Estimates, from a fitted model

For each compound: ML-estimated highest phonon frequency ω_max [cm⁻¹]; ML-estimated Debye temperature [K]
MgPtF6 630, 324
CuEu2Al3 280, 284
Na6CrCl8 250, 271
Hg2SnS4 360, 170
VRhS4 420, 321
CdLa2Br2O9 760, 308
orthorhombic LiKS5 (#72) 530, 237
Mn3SbO9 780, 613
AuNdSb2 150, 209
tetragonal Na3AsTe4 (#114) 230, 139
K2NaCe0.01In0.99F6 530, 337
Nb2SrN4 820, 496
PdCuSe2 230, 211
NaCsF3 390, 211
CdCsCO3F 1500, 270
F1.6Ba3Pt1.4O8 810, 261
SiC0.995P0.005 880, 1111
AuCO 1800, 187
AgSe4Au 230, 181
CoTl2F4 440, 202
MgSm2SrO5 650, 440
Ca2FeH6 (dicalcium iron hexahydride) 1800, 585
tetragonal KPCS (#140) 1600, 204
ScClO 600, 358
Y2B5F21 1000, 324
tetragonal YAgF4 (#88) 440, 305
ScPS4 610, 277
rhombohedral Sb4Se3 (#166) 200, 193
Ge0.04B3.96C 1600, 1436
Na2MnH9 2000, 429
Ag3V4SbO10 750, 395
LiGaTe1.95Se0.05 340, 195